A fitted model's guesses (not calculations)

Oxygen diffusion via vacancies in SrHf2ScTaO9 (space group C2/m, #12) (ion charge: -2, path: the easiest) was studied in ML-r2SCAN on a learned potential's paths, where its activation barrier for hopping equals 0.87 eV. Within ML-r²SCAN, FrBe2(BO3)F2 (space group R-3c, #167) (absolute temperature 300 K) is found to have a κ_lat without phonon-isotope scattering of 3.10 W/(m·K). Within ML-HSE06, NaAlOS (space group Pmc21) is found to have an ε_inf of 3.05. Ti6NbAl9Fe4N12 (space group R-3m, #166) was studied in ML-r²SCAN, where its predicted band-gap energy equals 0.00 eV.